# A fitted model's guesses

- tetragonal Ga2CrO6 (#136): ML-r²SCAN daylight transmittance of a 10 nm film 70.3 %
- NbTe2I2 (C2/m): ML-r²SCAN+rVV10 spacing of the two lowest CBs 0.48 eV
- monoclinic K2SCl6 (#4): ML-HSE06 birefringence 0.067
- Os(0001) on Y-ended YB2(0001) (aluminium diboride structure): ML-r²SCAN+rVV10 (remark: this method failed a lab check) contact angle (CA) 83 °
- Sc2CrC3 (Pbam): ML-r²SCAN Curie-Weiss temperature θCW 226 K
- orthorhombic AlRh3Ni2 (#65): ML-r²SCAN unscreened Drude ħω_p 4.34 eV
- monoclinic LaPb6O7Cl (#12): ML-r²SCAN+rVV10 second-order elastic constant C66 17.2 GPa
- rhombohedral Ge2ScInO6 (#146): ML-r²SCAN+U shifted to the HSE06 gap optical anisotropy Δn (589 nm) 0.042